{"formula": "amorphous S41Si32Te27", "xc": "ML-r2SCAN with HSE06's shift", "remark": "a learned potential made the glass; this method failed a lab check", "estimated optical band gap (Tauc) [eV]": 1.78}
{"formula": "amorphous Ti98Al2 oxynitride with 5% N", "xc": "ML-r2SCAN with HSE06's shift", "remark": "a learned potential made the glass; this method failed a lab check", "estimated optical band gap (Tauc) [eV]": 3.72}
{"formula": "amorphous Si65Sr20Zr15 oxynitride with 29% N", "xc": "ML-r2SCAN with HSE06's shift", "remark": "a learned potential made the glass; this method failed a lab check", "estimated optical band gap (Tauc) [eV]": 4.22}
{"formula": "(TiO₂)₀.₄₆₅(ZrO₂)₀.₄₅₄(Bi₂O₃)₀.₀₈₁ glass", "xc": "ML-r2SCAN with HSE06's shift", "remark": "a learned potential made the glass; this method failed a lab check", "estimated optical band gap (Tauc) [eV]": 3.98}
{"formula": "Al₁₅Te₄₃Se₄₂ glass (at.%)", "xc": "ML-r2SCAN with HSE06's shift", "remark": "a learned potential made the glass; this method failed a lab check", "estimated optical band gap (Tauc) [eV]": 0.76}
{"formula": "(Ta₂O₅)₀.₄₀₉(La₂O₃)₀.₃₃(GeO₂)₀.₂₆₁ glass", "xc": "ML-r2SCAN with HSE06's shift", "remark": "a learned potential made the glass; this method failed a lab check", "estimated optical band gap (Tauc) [eV]": 5.07}
{"formula": "Hf₀.₇₅Sn₀.₂₅O₁.₁₇₂N₀.₅₅₂ glass", "xc": "ML-r2SCAN with HSE06's shift", "remark": "a learned potential made the glass; this method failed a lab check", "estimated optical band gap (Tauc) [eV]": 3.17}
{"formula": "(HfO₂)₀.₇₇₃(Ta₂O₅)₀.₂₂₇ glass", "xc": "ML-r2SCAN with HSE06's shift", "remark": "a learned potential made the glass; this method failed a lab check", "estimated optical band gap (Tauc) [eV]": 4.90}
{"formula": "Fe₄₃Te₁₁Se₄₆ glass (at.%)", "xc": "ML-r2SCAN with HSE06's shift", "remark": "a learned potential made the glass; this method failed a lab check", "estimated optical band gap (Tauc) [eV]": 1.63}
{"formula": "Si₀.₇₁Al₀.₂₉O₁.₀₀₆N₀.₅₆₆ glass", "xc": "ML-r2SCAN with HSE06's shift", "remark": "a learned potential made the glass; this method failed a lab check", "estimated optical band gap (Tauc) [eV]": 5.45}
{"formula": "amorphous Ge27As31Te42", "xc": "ML-r2SCAN with HSE06's shift", "remark": "a learned potential made the glass; this method failed a lab check", "estimated optical band gap (Tauc) [eV]": 0.60}
{"formula": "(P₂O₅)₀.₇₈₆(HfO₂)₀.₂₁₄ glass", "xc": "ML-r2SCAN with HSE06's shift", "remark": "a learned potential made the glass; this method failed a lab check", "estimated optical band gap (Tauc) [eV]": 6.80}
{"formula": "(GeO₂)₀.₅₈(WO₃)₀.₄₂ glass", "xc": "ML-r2SCAN with HSE06's shift", "remark": "a learned potential made the glass; this method failed a lab check", "estimated optical band gap (Tauc) [eV]": 4.37}
{"formula": "Ge₃₈As₂₄Sb₃₈ glass (at.%)", "xc": "ML-r2SCAN with HSE06's shift", "remark": "a learned potential made the glass; this method failed a lab check", "estimated optical band gap (Tauc) [eV]": 0.27}
{"formula": "amorphous Zr77Cu12Ti11 oxide", "xc": "ML-r2SCAN with HSE06's shift", "remark": "a learned potential made the glass; this method failed a lab check", "estimated optical band gap (Tauc) [eV]": 4.26}
{"formula": "Hf₀.₄₈Bi₀.₄₃Zr₀.₀₉O₁.₁₉N₀.₃₉₇ glass", "xc": "ML-r2SCAN with HSE06's shift", "remark": "a learned potential made the glass; this method failed a lab check", "estimated optical band gap (Tauc) [eV]": 2.95}
{"formula": "(SnO₂)₀.₈₅₇(Ga₂O₃)₀.₀₇₄(Na₂O)₀.₀₆₉ glass", "xc": "ML-r2SCAN with HSE06's shift", "remark": "a learned potential made the glass; this method failed a lab check", "estimated optical band gap (Tauc) [eV]": 2.39}
{"formula": "(HfO₂)₀.₅₈(TiO₂)₀.₃₂(ZrO₂)₀.₁ glass", "xc": "ML-r2SCAN with HSE06's shift", "remark": "a learned potential made the glass; this method failed a lab check", "estimated optical band gap (Tauc) [eV]": 4.30}
{"formula": "amorphous Hf46Si39Al15 oxynitride with 14% N", "xc": "ML-r2SCAN with HSE06's shift", "remark": "a learned potential made the glass; this method failed a lab check", "estimated optical band gap (Tauc) [eV]": 4.78}
{"formula": "amorphous Si60K28Na12 oxide", "xc": "ML-r2SCAN with HSE06's shift", "remark": "a learned potential made the glass; this method failed a lab check", "estimated optical band gap (Tauc) [eV]": 5.70}
{"formula": "Zr₀.₃₇Al₀.₃₄Hf₀.₂₉O₀.₉₁₅N₀.₆₁ glass", "xc": "ML-r2SCAN with HSE06's shift", "remark": "a learned potential made the glass; this method failed a lab check", "estimated optical band gap (Tauc) [eV]": 3.50}
{"formula": "(Ta₂O₅)₀.₆₁₃(Nb₂O₅)₀.₁₅₁(Bi₂O₃)₀.₁₂₃(GeO₂)₀.₁₁₃ glass", "xc": "ML-r2SCAN with HSE06's shift", "remark": "a learned potential made the glass; this method failed a lab check", "estimated optical band gap (Tauc) [eV]": 4.36}
{"formula": "Bi₂Te₉₅Se₃ glass (at.%)", "xc": "ML-r2SCAN with HSE06's shift", "remark": "a learned potential made the glass; this method failed a lab check", "estimated optical band gap (Tauc) [eV]": 0.48}
{"formula": "(HfO₂)₀.₆₉₃(Ta₂O₅)₀.₂₄₈(Al₂O₃)₀.₀₅₉ glass", "xc": "ML-r2SCAN with HSE06's shift", "remark": "a learned potential made the glass; this method failed a lab check", "estimated optical band gap (Tauc) [eV]": 4.91}
{"formula": "Ge₁₄Si₃₀Se₅₆ glass (at.%)", "xc": "ML-r2SCAN with HSE06's shift", "remark": "a learned potential made the glass; this method failed a lab check", "estimated optical band gap (Tauc) [eV]": 1.95}
{"formula": "Ge₂₆Si₄₆S₂₈ glass (at.%)", "xc": "ML-r2SCAN with HSE06's shift", "remark": "a learned potential made the glass; this method failed a lab check", "estimated optical band gap (Tauc) [eV]": 1.19}
{"formula": "amorphous Sb30S13Te57", "xc": "ML-r2SCAN with HSE06's shift", "remark": "a learned potential made the glass; this method failed a lab check", "estimated optical band gap (Tauc) [eV]": 0.71}
{"formula": "(SnO₂)₀.₆₉₅(WO₃)₀.₂₃₅(Al₂O₃)₀.₀₇ glass", "xc": "ML-r2SCAN with HSE06's shift", "remark": "a learned potential made the glass; this method failed a lab check", "estimated optical band gap (Tauc) [eV]": 3.49}
{"formula": "Ge₂₄Si₁₂Se₆₄ glass (at.%)", "xc": "ML-r2SCAN with HSE06's shift", "remark": "a learned potential made the glass; this method failed a lab check", "estimated optical band gap (Tauc) [eV]": 1.60}
{"formula": "Hf₀.₅₃Sc₀.₃Al₀.₁₇O₁.₁₁₅N₀.₄₃₄ glass", "xc": "ML-r2SCAN with HSE06's shift", "remark": "a learned potential made the glass; this method failed a lab check", "estimated optical band gap (Tauc) [eV]": 3.81}
{"formula": "(ZrO₂)₀.₆₅(TiO₂)₀.₂₄(SiO₂)₀.₁₁ glass", "xc": "ML-r2SCAN with HSE06's shift", "remark": "a learned potential made the glass; this method failed a lab check", "estimated optical band gap (Tauc) [eV]": 4.43}
{"formula": "amorphous Ge15Al8S44Te33", "xc": "ML-r2SCAN with HSE06's shift", "remark": "a learned potential made the glass; this method failed a lab check", "estimated optical band gap (Tauc) [eV]": 0.95}